Properties predicted by machine learning (not calculations):

When C22H34I2Mn2O20 (space group P-1) is calculated with ML-r2SCAN+rVV10, the hole density of states mass is 11.8 m_e.
We ran ML-r2SCAN+rVV10 on rhombohedral TlCaTeBr (space group R3m) and found that its hole density of states mass is 0.97 m_e.
When triclinic Cs2Cd3Sb2PO4F11 (space group P1) is calculated with ML-r2SCAN meta-GGA, the hole density of states mass is 7.5 m_e.
When triclinic HfGeSe3 (space group P-1) is calculated with ML-r2SCAN+rVV10, the hole density of states mass is 1.23 m_e.
When monoclinic FeCo(TeO3)2 (space group C2) is calculated with ML-r2SCAN+U, the hole density of states mass is 9.3 m_e.
When Gd11Nd5O24 (space group C2) is calculated with ML-r2SCAN meta-GGA, the hole density of states mass is 5.8 m_e.
When triclinic C3H12CuN2O9S (space group P-1) is calculated with ML-r2SCAN+rVV10, the hole density of states mass is 11.3 m_e.
When monoclinic Al3PS3 (space group Cm) is calculated with ML-r2SCAN+rVV10, the hole density of states mass is 2.76 m_e.
We ran ML-r2SCAN+rVV10 on C7H4Ag3O5P (space group P21/c) and found that its hole density of states mass is 4.7 m_e.
We ran ML-r2SCAN+rVV10 on orthorhombic AuGaSe2 (space group Pbcn) and found that its hole density of states mass is 0.71 m_e.
When cubic Li6GeBr8 (space group Fm-3m) is calculated with ML-r2SCAN meta-GGA, the hole density of states mass is 5.4 m_e.
We ran ML-r2SCAN meta-GGA on LaBO3 (space group Pna21) and found that its hole density of states mass is 6.1 m_e.
When Na2SiGeSe5 (space group I4cm) is calculated with ML-r2SCAN+rVV10, the hole density of states mass is 2.19 m_e.
When orthorhombic RhOF (space group Pmn21) is calculated with ML-r2SCAN meta-GGA, the hole density of states mass is 4.0 m_e.
When trigonal Y3CoAl2O9 (space group P-3m1) is calculated with ML-r2SCAN+U, the hole density of states mass is 11.7 m_e.
When orthorhombic Co2BaF8 (space group Fmm2) is calculated with ML-r2SCAN+U, the hole density of states mass is 17.9 m_e.
We ran ML-r2SCAN+rVV10 on monoclinic As2S2ICl (space group P21/c) and found that its hole density of states mass is 2.75 m_e.
We ran ML-r2SCAN meta-GGA on monoclinic K2CaCd2O4 (space group C2/m) and found that its hole density of states mass is 6.7 m_e.
When orthorhombic ScNbPd2Sn2 (space group Pmn21) is calculated with ML-r2SCAN meta-GGA, the hole density of states mass is 1.61 m_e.
When orthorhombic LiGaGeCN4 (space group Pbcn) is calculated with ML-r2SCAN meta-GGA, the hole density of states mass is 2.67 m_e.
When Zn2Ti5O12 (space group R-3) is calculated with ML-r2SCAN meta-GGA, the hole density of states mass is 7.3 m_e.
We ran ML-r2SCAN meta-GGA on triclinic Ba3Sr2Mg5Si5Se20 (space group P-1) and found that its hole density of states mass is 2.50 m_e.
When trigonal MnIrF6 (space group P312) is calculated with ML-r2SCAN meta-GGA, the hole density of states mass is 10.4 m_e.
We ran ML-r2SCAN+U on CoAlP4O12 (space group C2/c) and found that its hole density of states mass is 14.4 m_e.
When rhombohedral SnGe3Se4 (space group R3m) is calculated with ML-HSE06 + spin-orbit coupling, the hole density of states mass is 0.51 m_e.
When Ho3Si2O6Cl5 (space group C2/m) is calculated with ML-r2SCAN meta-GGA, the hole density of states mass is 5.9 m_e.
When monoclinic Zn2(SO4)(OH)2 (space group C2/c) is calculated with ML-r2SCAN meta-GGA, the hole density of states mass is 5.0 m_e.
We ran ML-r2SCAN meta-GGA on monoclinic LiSb2RuO6 (space group P21/c) and found that its hole density of states mass is 3.86 m_e.
We ran ML-r2SCAN+rVV10 on monoclinic Cs2KLiCa2Mg2N4 (space group Pm) and found that its hole density of states mass is 4.8 m_e.
We ran ML-r2SCAN meta-GGA on SrAg2Te2 (space group Pm) and found that its hole density of states mass is 0.84 m_e.
We ran ML-r2SCAN meta-GGA on monoclinic Ho3AsSe3 (space group C2/c) and found that its hole density of states mass is 0.69 m_e.
When orthorhombic CaAgYO3 (space group Cmcm) is calculated with ML-r2SCAN meta-GGA, the hole density of states mass is 4.1 m_e.